1. cubic Nb3Ge(100) on a c-BN(100) substrate, lattice match 2: ML-r2SCAN+rVV10 interfacial dipole -1.86 eV
2. trigonal BaMg2As2(0001) on a palmierite-type Ba3V2O8(0001) substrate: ML-r2SCAN+rVV10 interfacial dipole 2.88 eV
3. olivine-type BeAl2O4(100) on a cubic AlAs(100) substrate: ML-r2SCAN+rVV10 interfacial dipole -1.53 eV
4. cubic TiPtSn(110) on a monoclinic TiS3(001) substrate: ML-r2SCAN+rVV10 interfacial dipole -0.57 eV
5. orthorhombic Ba3P4(010) on a cubic Si(110) substrate, lattice match 4: ML-r2SCAN+rVV10 interfacial dipole -2.05 eV
6. tetragonal BaTiO3(110) on a tetragonal Cu2WS4(001) substrate: ML-r2SCAN+rVV10 interfacial dipole 0.18 eV
7. hexagonal Be(10-11) on an orthorhombic Si2N2O(110) substrate: ML-r2SCAN+rVV10 interfacial dipole 0.41 eV
8. cubic TiRu(110) on an orthorhombic AlInN2(010) [wurtzite (10-10)] substrate: ML-r2SCAN+rVV10 interfacial dipole 0.63 eV
9. Fm-3m NaF(100) on P6222 CrSi2(10-10): ML-r2SCAN+rVV10 interfacial dipole -1.96 eV
10. tetragonal MnO2(101) on a M'-GdTaO4(001) substrate: ML-r2SCAN+rVV10 interfacial dipole 0.18 eV
11. NiAs-type RhTe(10-10) on a cubic Ge(110) substrate: ML-r2SCAN+rVV10 interfacial dipole 0.09 eV
12. Cc Cu2SiS3(010) on P43212 Y2Ge2O7(100): ML-r2SCAN+rVV10 interfacial dipole 0.29 eV